Estimates, from a fitted model

For each compound: ML-estimated thermal conductivity [W/(m K)]; ML-estimated linear thermal expansion coefficient [ppm/°C]; ML-estimated shear modulus G [GPa]; ML-estimated melting point [K]
P4/nnc SbIn2S4 1.06 13.7 15.5 1051
I4₁/a LiY₀.₉₉Er₀.₀₁F₄ 5.6 12.1 35.7 1101
Cd₂Ni(SeO₃)₃ 1.71 16.2 24.8 1048
Yb₂Tb₂Si₆Er₂O₂₁ 3.89 3.6 67 2163
SrPbAuS₃F 0.64 16.7 18.1 996
Cd₀.₆₉Na₀.₃₁VO₃ 1.93 9.5 52 1436
Zn₀.₉Cd₀.₁Se 5.2 7.9 26.6 1601
YAgS₂ 1.17 11.1 22.5 1456
NiBiPt 10.6 13.1 36.8 1125
InAs₀.₅₂Sb₀.₄₈ 8.3 4.7 25.2 944
Zn₀.₃Mg₀.₇Se 3.87 6.6 19.3 1565
Sr5Ga2O6 2.26 13.3 45.8 1624
In₂O₅ 4.94 11.0 52 1376
AgSbO2 1.34 13.8 17.5 944
Im3̄ Si₃Ru 11.9 9.1 96 1532
KBiTe₂ 0.78 22.7 15.8 1030
CeFeAs2 3.07 14.6 48.5 1723
F4̄3m MnAsPd 9.0 13.3 21.7 1073
AsAuO₄ 7.0 16.9 15.1 768
I4/mcm Tl9TbS6 0.493 20.3 11.5 901
Cu₃PS₃.₉₄Se₀.₀₆ 2.19 10.7 35.0 1118
Cs4MgAs2 0.52 31.8 5.6 864
RuSb₃ 4.72 9.2 58 1266
Tl₃BeSb₃Te₇ 0.497 19.6 13.9 785